The numbers that follow are not calculations or measurements: all are machine-learned estimates of what the specified method would give. Some random noise has been added.

The surrogate r2SCAN bulk-to-interface transfer energy (dopant energy at the best interface site minus that in the semiconductor) for an interface between ZrW2 and Si(111) containing an extra Cl atom between lattice sites (remark: an idealized interface) is about -3.3 eV.
The short answer is that the surrogate HSE06 neutral binding energy (referenced to the two isolated neutral defects, positive if pairing is favoured) for a complex of the Pt_Ge substitutional defect and Ta substituting for Si at nearest-neighbour separation in SiGe (F-43m) is 2.09 eV.
[surrogate HSE06] The neutral binding energy (referenced to the two isolated neutral defects, positive if pairing is favoured) for Si containing an extra O atom between lattice sites and a single Zr interstitial as nearest neighbours is 0.3 eV.
Modelling a complex of one vacancy and four As on adjoining lattice sites in Ge (Fd-3m) with a single Hf interstitial attached with surrogate HSE06, one finds that the incremental binding energy (separate cluster and interstitial minus the combined complex, all neutral) is 1.93 eV.
Next is the Mo/SiGe(001) heterointerface hosting a single Bi atom replacing Si (remark: an idealized interface), where surrogate r2SCAN puts the segregation energy (energy change on moving the dopant from inside the semiconductor to its most stable interface site) at -1.2 eV.
Result for the Mo(110)/Ti-ended PbTiO3(100) (tetragonal perovskite structure) boundary decorated with 4.6 C atoms per square nanometre (remark: this method failed a lab check: a work of adhesion's change between two substrates), surrogate r2SCAN+rVV10 level, relaxed work of separation (impurity left on the energetically preferred surface): about 1.2 J/m².
